To the reader: each result here is what a machine-learned model estimates the named functional would give, not a calculation or measurement. Some random noise has been added.

Our estimated DFT-HSE06 estimate of the E_b (energy released on pairing) for neutral pair from neutral constituents for the platinum interstitial adjacent to copper at the silicon position in zinc-blende Si0.5Ge0.5 (alloy in an ordered configuration) is 1.9 eV.
Note that the estimated DFT-HSE06 pair binding energy for neutral defects (positive if bound) for Cl on Si's site next to Mo on Si's site in diamond cubic Si (Fd-3m) is 1.8 eV.
Using estimated DFT-HSE06, we find that the pairing energy (neutral pair from neutral constituents, isolated defects minus complex) for the Cd_Ge–H_Ge pair in zinc-blende SiGe (chemically ordered alloy) is 1.8 eV.
Our estimated DFT-HSE06 estimate of the association energy (energy cost of separating the pair) for neutral defects for a pair made of Pd on a lattice site and a Cr interstitial defect (Pd_Ge–Crᵢ) in diamond-cubic Ge (Fd-3m, no. 227) is about 2.2 eV.
In estimated DFT-HSE06, the stepwise interstitial binding energy associated with a dopant-vacancy complex of composition Ge2V in Si after capturing an interstitial sodium atom (remark: all defects neutral) is about 2.6 eV.
The entry for Cu on Ge's site next to interstitial Cu in zinc-blende SiGe (F-43m, an ordered alloy) records the estimated DFT-HSE06 binding energy (positive if they attract) (between neutral defects) as 1.64 eV.
Estimated DFT-HSE06 | a single silver interstitial held at the vacancy-dopant cluster InV in Si | incremental binding energy (separate cluster and interstitial minus the combined complex, all neutral) | about 3.6 eV
The short answer is that the estimated DFT-HSE06 binding energy of the complex for neutral pair from neutral constituents (positive means attraction) for a copper substitutional next to a titanium substitutional (Cu$_{Si}$–Ti$_{Si}$) in elemental silicon-I is 1.55 eV.
The table lists the estimated DFT-HSE06 pair binding energy (energy cost of separating the pair) for neutral pair from neutral constituents for carbon in an interstitial position next to a lanthanum substitutional in elemental silicon as 1.79 eV.
In the estimated DFT-HSE06 description of an extra platinum atom between lattice sites trapped by a complex of one vacancy and one Be on adjoining lattice sites in germanium (remark: all defects neutral), the incremental interstitial binding energy is 3.9 eV.
With exchange and correlation described by estimated DFT-HSE06, the binding energy Eb for neutral defects (energy cost of separating the pair) for the Ti-Ta pair (Ti_i–Ta_i) in α-Ge is 1.1 eV.
Q: What is the estimated DFT-HSE06 binding energy (positive if they attract) (between neutral defects) for the N-B pair (N_Ge–Bᵢ) in zinc-blende Si₀.₅Ge₀.₅ (F4̄3m, alloy in an ordered configuration)? A: 4.0 eV.
The total neutral-cluster binding energy for the Sn2SbV complex in diamond-cubic germanium (Fd-3m), according to estimated DFT-HSE06, is 2.7 eV.
In the case of interstitial vanadium held at a vacant site bordered by three As in substitutional positions in α-Ge (remark: all defects neutral), the incremental interstitial binding energy from estimated DFT-HSE06 is 2.9 eV.
At the estimated DFT-HSE06 level, the binding energy of the complex for neutral pair from neutral constituents (positive if bound) for a B-on-Ge substitution complexed with a Ni-on-Ge substitution (B_Ge–Ni_Ge) in zinc-blende SiGe (F4̄3m, long-range-ordered alloy) is 0.08 eV.
